Machine-learning estimates, not calculations

[ML-estimated HSE06] ferroelectric orthorhombic HfO2, complex of B at a site normally held by Hf and substitutional B on the Hf site at nearest-neighbour separation (remark: shallow levels aren't counted): E(+1/0) − E_VBM = 1.13 eV